P4/nmm WO3(001) on Amm2 BaTiO3(010) was studied in ML-r2SCAN+rVV10 with HSE06 band edges, where its valence offset (film less substrate) equals -0.96 eV.

Within ML-r2SCAN+rVV10 with HSE06 band edges, cubic CaSe (100) with a perovskite NdScO3 (100) overlayer (remark: 4f levels left out) is found to have a valence offset (film less substrate) of -2.06 eV.

hexagonal Mg3BN3 (10-12) with a spinel ZnAl2S4 (111) overlayer was studied in ML-r2SCAN+rVV10 with HSE06 band edges, where its valence offset (film less substrate) equals -0.65 eV.

Within ML-r2SCAN+rVV10 with HSE06 band edges, Fm-3m Mg2Ge(111) on P63/mmc BN(0001) is found to have a valence offset (film less substrate) of 3.97 eV.

Within ML-r2SCAN+rVV10 with HSE06 band edges, cubic SrO (100) with an orthorhombic PtO2 (100) overlayer is found to have a valence offset (film less substrate) of -0.34 eV.

TiO2 (110) (P42/mnm) with a monoclinic Y2Si2O7 (010) overlayer was studied in ML-r2SCAN+rVV10 with HSE06 band edges, where its valence offset (film less substrate) equals 0.36 eV.

trigonal SrMg2Sb2 (0001) with an orthorhombic SiS2 (110) overlayer was studied in ML-r2SCAN+rVV10 with HSE06 band edges, where its valence offset (film less substrate) equals -3.33 eV.

tetragonal CuGaS2 (101) with a hexagonal MgTe (11-20) overlayer was studied in ML-r2SCAN+rVV10 with HSE06 band edges, where its valence offset (film less substrate) equals -0.38 eV.

Within ML-r2SCAN+rVV10 with HSE06 band edges, P42/mnm ZnF2(110) on P-3m1 MgBr2(0001) is found to have a valence offset (film less substrate) of -2.50 eV.

tetragonal NaMgAs (001) with a hexagonal MoSe2 (0001) overlayer was studied in ML-r2SCAN+rVV10 with HSE06 band edges, where its valence offset (film less substrate) equals -0.98 eV.

Within ML-r2SCAN+rVV10 with HSE06 band edges, δ-UO3 (100) with a rock-salt MgO (100) overlayer is found to have a valence offset (film less substrate) of 0.05 eV.

monoclinic Te2O5 (10-1) with a tetragonal Ba2HfS4 (001) overlayer, fit 4 was studied in ML-r2SCAN+rVV10 with HSE06 band edges, where its valence offset (film less substrate) equals 1.58 eV.

Fm-3m PbS(100) on Pnma CaSc2O4(001) was studied in ML-r2SCAN+rVV10 with HSE06 band edges, where its valence offset (film less substrate) equals 2.38 eV.

SiO2 (100) (P41212) with a tetragonal Bi2O2Se (103) overlayer was studied in ML-r2SCAN+rVV10 with HSE06 band edges, where its valence offset (film less substrate) equals 2.77 eV.

orthorhombic Sb2S3 (100) with a L-Mg2NF (001) overlayer was studied in ML-r2SCAN+rVV10 with HSE06 band edges, where its valence offset (film less substrate) equals 0.22 eV.

tetragonal AgAuF4 (100) with a rhombohedral CaCN2 (01-12) overlayer was studied in ML-r2SCAN+rVV10 with HSE06 band edges, where its valence offset (film less substrate) equals 1.24 eV.

Within ML-r2SCAN+rVV10 with HSE06 band edges, rhombohedral UO2F2 (0001) with a tetragonal Pb2ZrTiO6 (110) [perovskite (100)] overlayer is found to have a valence offset (film less substrate) of 3.03 eV.

Fm-3m Mg2Si(111) on Pm-3m BaZrO3(110) was studied in ML-r2SCAN+rVV10 with HSE06 band edges, where its valence offset (film less substrate) equals 4.05 eV.

Within ML-r2SCAN+rVV10 with HSE06 band edges, anti-Ruddlesden-Popper Ca4P2O (001) with a cubic GaP (100) overlayer is found to have a valence offset (film less substrate) of 0.31 eV.

Within ML-r2SCAN+rVV10 with HSE06 band edges, Pm-3m KTaO3(100) on I4/mmm Rb2HgO2(001) is found to have a valence offset (film less substrate) of -1.59 eV.

Cmcm CaPtO3(010) on P4mm BaTiO3(110) was studied in ML-r2SCAN+rVV10 with HSE06 band edges, where its valence offset (film less substrate) equals 0.96 eV.

P42/mbc SeO2(100) on Pmc21 AlGaN2(010) [wurtzite (10-10)] was studied in ML-r2SCAN+rVV10 with HSE06 band edges, where its valence offset (film less substrate) equals -1.69 eV.

Within ML-r2SCAN+rVV10 with HSE06 band edges, P-3m1 SrMg2Bi2(0001) on Fm-3m YN(100) is found to have a valence offset (film less substrate) of 1.38 eV.

rhombohedral ZnPtF6 (01-12) with an orthorhombic PbZrO3 (100) overlayer was studied in ML-r2SCAN+rVV10 with HSE06 band edges, where its valence offset (film less substrate) equals 2.89 eV.

Within ML-r2SCAN+rVV10 with HSE06 band edges, rhombohedral NaHoS2 (10-14) with a tetragonal Rb2HgO2 (001) overlayer (remark: 4f levels left out) is found to have a valence offset (film less substrate) of -1.04 eV.

Within ML-r2SCAN+rVV10 with HSE06 band edges, cubic CsPbF3 (100) with a cubic KCl (100) overlayer is found to have a valence offset (film less substrate) of -2.35 eV.

Within ML-r2SCAN+rVV10 with HSE06 band edges, R-3m GeSb2Te4(0001) on P-3m1 CaMg2N2(0001) is found to have a valence offset (film less substrate) of 0.02 eV.

Within ML-r2SCAN+rVV10 with HSE06 band edges, I-42d ZnSiAs2(100) on P-4m2 AlInAs2(112) [zincblende (110)] is found to have a valence offset (film less substrate) of 0.16 eV.

Within ML-r2SCAN+rVV10 with HSE06 band edges, P-3m1 CaMg2N2(10-11) on Fd-3m Si(100), fit 3 is found to have a valence offset (film less substrate) of -0.92 eV.

C2/m In2Si2O7(010) on I4/mmm Sr3Ti2O7(001) was studied in ML-r2SCAN+rVV10 with HSE06 band edges, where its valence offset (film less substrate) equals -1.12 eV.

orthorhombic OsAs2 (010) with a cubic SrF2 (111) overlayer was studied in ML-r2SCAN+rVV10 with HSE06 band edges, where its valence offset (film less substrate) equals -4.40 eV.

hexagonal Al5C3N (0001) with a tetragonal SnO (001) overlayer was studied in ML-r2SCAN+rVV10 with HSE06 band edges, where its valence offset (film less substrate) equals 0.46 eV.